The following values are all machine-learning estimates of the named functional's results, rather than calculations or measurements. Some random noise has been added.

Method: ML-predicted r2SCAN; property: segregation energy (final minus initial energy as the dopant leaves the semiconductor interior for the best interface site); structure: the HfN/Si(001) heterointerface hosting Se substituting for Si (remark: an idealized interface); value: about -0.74 eV.
For a system consisting of Nb at a site normally held by Zn next to the P_O substitutional defect in ZnO (remark: all defects neutral), the ML-predicted HSE06 binding energy is 2.5 eV.
The ML-predicted r2SCAN result for the dopant segregation energy of Zn on the Si sublattice at the interface that Si(001) forms with Tl (remark: an idealized interface) is -1.5 eV.
We consider the Ti interstitial in the interfacial region of ErBi/Si(110) (remark: an idealized interface), for which the ML-predicted r2SCAN best-site segregation energy (interface minus semiconductor interior) is about -1.7 eV.
Next is an extra Pt atom between lattice sites in the first coordination shell of a single Cr interstitial in Ge (remark: all defects neutral), where ML-predicted HSE06 puts the binding energy at about 1.0 eV.
Property: neutral-state binding energy; system: Zr at a site normally held by Ge directly beside B at an interstitial site in SiGe; ML-predicted HSE06 value: 1.77 eV.
Entry for In on the Ga sublattice in the first coordination shell of a single Mo atom replacing Ga in β-Ga2O3: ML-predicted HSE06 neutral binding energy (referenced to the two isolated neutral defects, positive if pairing is favoured) = about 0.23 eV.
Checked the ML-predicted r2SCAN work of separation (relaxed separated slabs minus the joined interface, per unit area, with the impurity on its preferred side) for a layer of Cr(110) on a substrate of TaN-ended TaN(11-21) (ε-TaN structure) with B at a coverage of 0.25 ML sandwiched between them (remark: not checked against measurements) and got 3.7 J/m2.
Our ML-predicted HSE06 estimate of the defect-pair binding energy (all species neutral, positive for attraction) for anatase TiO2 in which a single Ti vacancy has captured an interstitial C atom is about 6.6 eV.
Here the segregation energy (best interface site versus semiconductor bulk, negative values favour pile-up) for one Li atom in an interstitial position at the ScNiSi (relaxed from COD 1523283)/Si(111) interface (remark: an idealized interface) is given by ML-predicted r2SCAN as about -0.1 eV.
The ML-predicted HSE06 prediction for the pair binding energy (energy of the isolated neutral defects minus that of the neutral pair) of the 1NN complex of the Nb-on-N substitution with a single Zn interstitial in orthorhombic Si2N2O is 0.93 eV.
For reference, the ML-predicted r2SCAN interfacial segregation energy (energy at the preferred interface site, taking the semiconductor interior as zero) for a substitutional Be atom at the plane of contact between TaC and Ge(001) (remark: an idealized interface) is -1.05 eV.
In the case of the Pd_i defect in the interfacial region of amorphous Zr0.8Sc0.2O1.9/Ge(001) (remark: an idealized interface; a learned potential made the glass), the interface segregation energy (referenced to the dopant inside the semiconductor, negative if the best interface site attracts it) from ML-predicted r2SCAN is -0.8 eV.
